Surrogate-model predictions for real and hypothetical materials:

Q: What does ML-r2SCAN with HSE06 band edges give for the Y–O-terminated diamond(001) interface (remark: this method failed a lab check)?
A: The Schottky barrier Φ_n is 4.01 eV.

Q: What does ML-r2SCAN with HSE06 band edges give for the ReSi–AlP(001) interface (remark: this method failed a lab check)?
A: The Schottky barrier Φ_n is 0.77 eV.

Task: estimate the ML-r2SCAN with HSE06 band edges result for TiAl2 on β-Ga2O3(100) (remark: this method failed a lab check).
Answer: Schottky barrier Φ_n 0.04 eV

Task: estimate the ML-r2SCAN with HSE06 band edges result for Ti2In5 on Si(001) (remark: this method failed a lab check).
Answer: Schottky barrier Φ_n 0.39 eV

Task: estimate the ML-r2SCAN with HSE06 band edges result for Rh2Si on H-terminated diamond(001) (remark: this method failed a lab check).
Answer: Schottky barrier Φ_n 4.91 eV

Task: estimate the ML-r2SCAN with HSE06 band edges result for the Rh2Ge–SiGe(110) interface (remark: this method failed a lab check).
Answer: Schottky barrier Φ_n 0.76 eV

Task: estimate the ML-r2SCAN with HSE06 band edges result for the La2Sb–O-terminated diamond(110) interface (remark: this method failed a lab check).
Answer: Schottky barrier Φ_n 3.47 eV

Q: What does ML-r2SCAN with HSE06 band edges give for the La5Si3–H-terminated diamond(111) interface (remark: this method failed a lab check)?
A: The Schottky barrier Φ_n is 3.52 eV.

Q: What does ML-r2SCAN with HSE06 band edges give for CoAl on BAs(001) (remark: this method failed a lab check)?
A: The Schottky barrier Φ_n is 1.27 eV.

Task: estimate the ML-r2SCAN with HSE06 band edges result for Sc5Sn3 on ZnO(000-1) (remark: this method failed a lab check).
Answer: Schottky barrier Φ_n -0.03 eV

Q: What does ML-r2SCAN with HSE06 band edges give for the ScNi–Si(110) interface, with segregated Li (remark: this method failed a lab check)?
A: The Schottky barrier Φ_n is 0.30 eV.

Q: What does ML-r2SCAN with HSE06 band edges give for the Zr3Si2–4H-SiC(000-1) interface (remark: this method failed a lab check)?
A: The Schottky barrier Φ_n is 1.26 eV.

Task: estimate the ML-r2SCAN with HSE06 band edges result for the ZrW2–ZnO(0001) interface (remark: this method failed a lab check).
Answer: Schottky barrier Φ_n -0.36 eV

Q: What does ML-r2SCAN with HSE06 band edges give for the WP2–SiGe(001) interface (remark: this method failed a lab check)?
A: The Schottky barrier Φ_n is 0.67 eV.

Q: What does ML-r2SCAN with HSE06 band edges give for the NbRh–O-terminated diamond(111) interface (remark: this method failed a lab check)?
A: The Schottky barrier Φ_n is 3.58 eV.

Q: What does ML-r2SCAN with HSE06 band edges give for the Rh–O-terminated diamond(111) interface (remark: this method failed a lab check)?
A: The Schottky barrier Φ_n is 3.70 eV.